Surrogate-model predictions

ML-r²SCAN+rVV10 gives hexagonal GaN(0001)B with a B₆As(0001) overlayer a work of separation of 4.16 J/m2.
ML-r²SCAN+rVV10 gives Cmcm YGe(001) on I41/a CaWO4(101) (remark: this method failed a lab check: work of separation) a work of separation of 0.95 J/m2.
ML-r²SCAN+rVV10 gives P-6m2 ZrTe(10-11) on Pnma BaBr2(100) (remark: this method failed a lab check: work of separation) a work of separation of 0.9 J/m2.
ML-r²SCAN+rVV10 gives P63/mcm Zr5Al3C(10-10) on P-4m2 AlInP2(100) [zincblende (110)] (remark: this method failed a lab check: work of separation) a work of separation of 2.04 J/m2.
ML-r²SCAN+rVV10 gives P6422 TaSi2(0001) on Cmcm LaRh(010) a work of separation of 2.67 J/m2.
ML-r²SCAN+rVV10 predicts that VN(100) with a Ti(101̄0) overlayer has a work of separation of 4.57 J/m2.
ML-r²SCAN+rVV10 gives IrO₂(101) with a Gd₂BiO₂(001) overlayer a work of separation of 4.17 J/m2.
ML-r²SCAN+rVV10 gives TaS₂(0001) with a Pd₃Sn(111) overlayer a work of separation of 1.39 J/m2.
ML-r²SCAN+rVV10 gives the La(111)/SnO(001) interface (remark: this method failed a lab check: a work of adhesion's change between two substrates) a work of separation of 0.95 J/m2.
ML-r²SCAN+rVV10 predicts that the Pb(111)/NbSi₂(0001) interface (remark: this method has passed no lab check, and failed one on pairs that react) has a work of separation of 1.6 J/m2.
ML-r²SCAN+rVV10 predicts that NbB(010) with a ZrGe(001) overlayer has a work of separation of 3.78 J/m2.
ML-r²SCAN+rVV10 gives ScPO₄(110) with a DyH₂(111) overlayer (remark: this method failed a lab check: work of separation) a work of separation of 1.16 J/m2.
ML-r²SCAN+rVV10 gives the Ca(001)/B-terminated W₂B(001) interface (remark: this method has passed no lab check, and failed one on pairs that react) a work of separation of 2.44 J/m2.
ML-r²SCAN+rVV10 predicts that AlP(110) with a TaMoN(001) overlayer (remark: this method failed a lab check: work of separation) has a work of separation of 0.98 J/m2.
ML-r²SCAN+rVV10 gives C2/m Ni3Sn4(100) on R-3m NaInS2(10-14) (remark: this method failed a lab check: work of separation) a work of separation of 1.36 J/m2.
ML-r²SCAN+rVV10 gives V₃Sn(111) with a FePt(101) overlayer a work of separation of 4.16 J/m2.